Chapter 3 focuses on SnZn2, with an ML-estimated indentation hardness of 1.36 GPa.